Machine-learning estimates for materials that may not exist (not calculations)

Calculations on BaCo5Pd2Pt2 [P2/m] with ML-r2SCAN yield an estimated VBM–CBM gap of 0.00 eV.

With ML-r2SCAN, we obtain for SrZnF₄ [Cmc2₁] an estimated VBM–CBM gap of 5.15 eV.

With ML-r2SCAN, we obtain for GdAu₃O₆ [P-3m1] an estimated VBM–CBM gap of 1.69 eV.

Calculations on Gd₃Nb₁₄Tc₇NiRu₇ [Fm-3m] with ML-r2SCAN yield an estimated VBM–CBM gap of 0.00 eV.